A fitted model's guesses.

## CoBeOTe (P6$_{3}$mc)
ML-r2SCAN meta-GGA results
mean lattice thermal conductivity with one isotope of each element at 300 K by the Boltzmann equation in r2SCAN: 13.9 W/(m K)